Crystal & Symmetry & System & Method & Remark & Result \\
\hline
(102) V$_4$ZnAl surface & P4/mmm & - & an ML model of the study of adsorption in HSE06+D4 (starting from r2SCAN's structures) & - & HSE06+D4 adsorption energy of chlorine -2.66 eV \\
a-SiO$_2$/(Ga,Gd)O$_x$/a-HfO$_2$ (Ga:Gd = 75:25 in the interlayer) & - & - & ML-r2SCAN & a learned potential made the glass; this method failed a lab check; the HfO2 is largely crystalline & V$_{th}$ shift -0.056 V \\
Si$_4$Sb$_2$Pb$_2$O$_{13}$ & P2$_1$/c & - & ML-r2SCAN & - & ion-clamped dielectric constant 3.55 \\
Mg$_2$(BO$_3$)F & Pnma & Fe-on-Mg substitution & ML-r2SCAN with HSE06 band edges & further charges may be stable & (-1/0) CTL above the VBM 5.82 eV \\
Ra$_4$PbOTe & P4/mmm & - & ML-r2SCAN+rVV10 & - & Drude plasma frequency 0.67 eV \\
Ba$_2$SrCaSe$_4$ & P2/m & - & ML-r2SCAN & - & ε$_{elec}$ from r2SCAN 4.85 \\
SnW$_7$Si$_{16}$O$_{48}$ & C2 & - & ML-r2SCAN+U & - & compression modulus 80 GPa \\
AgMg(110) bonded to Mg-terminated cubic perovskite-type KMgF$_3$(001) & - & - & ML-r2SCAN+rVV10 with HSE06 band edges & - & Schottky barrier height for electrons 3.17 eV \\
ZnBeS$_2$ & P3m1 & - & ML-r2SCAN & - & predicted band-gap energy 3.45 eV \\
Ru(0001) on a CuPN$_2$(101) substrate, fit 2 & - & - & ML-r2SCAN+rVV10 with HSE06 band edges & this method failed a lab check & Schottky barrier height for electrons 2.03 eV \\
(111) Nb$_3$Mn$_3$C surface & Fd-3m & - & ML-r2SCAN & - & adsorption energy E$_{ads}$ of H at the r2SCAN level -1.18 eV \\
BiAlB$_2$O$_6$ & P-31c, #163 & boron-site cadmium & ML-DD-RSH-CAM & further charges may be stable & (-1/0) CTL above the VBM 1.76 eV \\
SrCd gate electrode on amorphous ZrO$_2$ & - & - & ML-r2SCAN & a learned potential made the glass & work of separation W$_{sep}$ without relaxation 2.50 J m-2 \\
monolayer SnO on Nb(110) & - & - & ML-r2SCAN+rVV10 with HSE06 band edges & this method failed a lab check & Schottky barrier height for electrons 1.61 eV \\
BaSrGa2Si2 & P-3m1 & (10-10) surface & ML-r2SCAN & - & E$_{vac}$ − E$_F$ 2.53 eV \\
Mn3FeP2 & Pmc21 & (112) surface & ML-r2SCAN & - & surface energy σ 1.45 J m-2 \\
Nb$_3$Ga contact to Si(001), with interfacial Y & - & - & ML-r2SCAN with HSE06 band edges & this method failed a lab check & Schottky barrier height for electrons 0.26 eV \\
β-AlGaO$_3$/β-Al$_{0.5}$In$_{0.25}$Ga$_{1.25}$O$_3$ interface grown on β-In$_{0.5}$Ga$_{1.5}$O$_3$(010) & - & - & an ML model of a dielectric-dependent hybrid+SOC & this method failed a lab check & band offset CBM(β-Al$_{0.5}$In$_{0.25}$Ga$_{1.25}$O$_3$) − CBM(β-AlGaO$_3$) -0.72 eV \\
Ti$_{15}$Sn$_9$PN$_2$ & P3$_1$21 & - & ML-r2SCAN & - & room-temperature resistivity 126 μΩ cm \\
amorphous Ge20Si21Te59 & - & - & ML-r2SCAN+D3 & a learned potential made the glass & formation energy 0.05 eV per atom \\
RbZnBrCl$_2$ & Pnma & - & ML-r2SCAN+D4 & - & shear modulus of elasticity 7.0 GPa \\
Y$_2$Ni$_3$CuSi$_4$ & P-4m2 & - & ML-r2SCAN & - & shear modulus of elasticity 77 GPa \\
NiAl(110)–BiOCl monolayer interface & - & - & ML-r2SCAN+rVV10 & - & ideal work of separation (unrelaxed) 0.25 J m-2 \\
(10-10) ScPtP surface & P-62m & - & ML-r2SCAN & - & E$_{vac}$ − E$_F$ 3.76 eV \\
V2RhNi & Pmmm & (201) surface & ML-BEEF-vdW, on RPBE's structures & - & E$_{ads}$(Cl) from BEEF-vdW -1.98 eV \\
a-TiO$_2$–La$_2$O$_3$–ZrO$_2$ (82.8 mol% TiO$_2$, 7.5 mol% La$_2$O$_3$, 9.7 mol% ZrO$_2$) & - & - & ML-r2SCAN & a learned potential made the glass & ε(0) 29.9 \\
MnFe3BC3 & Pm & - & ML-r2SCAN & - & compression modulus 212 GPa \\
amorphous SiO2/HfO2 with an oxide layer of 75% Ti and 25% Tc & - & - & ML-r2SCAN & a learned potential made the glass; this method failed a lab check; the HfO2 is largely crystalline & V$_{th}$ shift -0.243 V \\
(101) Sc$_2$AlZn$_5$O$_8$ surface & P2$_1$ & - & an ML model of the study of adsorption in HSE06+D4 (starting from r2SCAN's structures) & - & HSE06-D4 adsorption energy of NH$_3$ -1.33 eV \\
amorphous Co$_{75}$Ta$_{25}$ alloy & - & - & ML-r2SCAN & a learned potential made the glass & mass density ρ$_m$ 11.89 g/cm3 \\
ThTi3O8 & P2/c & - & ML-HSE06 & - & total (electronic + ionic) dielectric constant 39.8 \\
(20-23) Mg$_{15}$Si surface & P-6m2 & - & ML-r2SCAN & - & E$_{vac}$ − E$_F$ 3.72 eV \\